Rough figures, taken from calculations and perturbed at random.

For the hole barrier of CaAu5 on AlN(0001) (remark: this method failed its lab check), approximate r2SCAN with HSE06 band edges yields about 3.34 eV.
With exchange and correlation described by approximate r2SCAN+rVV10 with HSE06 band edges, the hole barrier for lanthanum monoselenide (100) on lithium arsenide (10-11) (remark: this method failed a lab check: a barrier's change between two metals on one substrate) is 1.6 eV.
With exchange and correlation described by approximate r2SCAN with HSE06 band edges, the hole barrier for the trichromium silicide–3C-SiC(001) interface (remark: this method failed its lab check) is about 2.03 eV.
The approximate r2SCAN with HSE06 band edges functional places the hole barrier for the Y2Au–germanium(001) interface (remark: this method failed its lab check) at about 0.2 eV.
The approximate r2SCAN with HSE06 band edges hole barrier for CaSi on β-Ga2O3(100) (remark: this method failed its lab check) is about 4.6 eV.
The hole barrier for the divanadium carbide–zinc oxide (10-10) interface (remark: this method failed its lab check), according to approximate r2SCAN with HSE06 band edges, is about 2.6 eV.
Checked the approximate r2SCAN with HSE06 band edges hole barrier for the iridium oxide–germanium(111) interface (remark: this method failed its lab check) and got 0.11 eV.
Within approximate r2SCAN with HSE06 band edges, the hole barrier for the magnesium diboride–InAlP2(001) interface (remark: this method failed its lab check) comes to about 1.28 eV.
Modelling Pd3S(001) on AlGaN2(100) [wurtzite (11-20)] (remark: this method failed a lab check: a barrier's change between two metals on one substrate) with approximate r2SCAN+rVV10 with HSE06 band edges, one finds that the hole barrier is about 1.5 eV.
Using approximate r2SCAN+rVV10 with HSE06 band edges, we find that the hole barrier for ditungsten carbide (010) on calcium cyanamide (01-12) (remark: this method failed a lab check: a barrier's change between two metals on one substrate) is about 2.9 eV.
The entry for the titanium ditelluride/tin monoxide monolayer junction (remark: this method failed a lab check: a barrier's change between two contacts, against spectra) records the approximate r2SCAN+rVV10 with HSE06 band edges hole barrier as 1.27 eV.
Density functional theory with approximate r2SCAN+rVV10 with HSE06 band edges puts the hole barrier for Pd13Te3(110) on iridium triantimonide (110) (remark: this method failed a lab check: a barrier's change between two metals on one substrate) at about 0.06 eV.
We consider aluminum(100) on tungsten trioxide (001) (remark: this method failed a lab check: a barrier's change between two metals on one substrate), for which the approximate r2SCAN+rVV10 with HSE06 band edges hole barrier is about 2.55 eV.
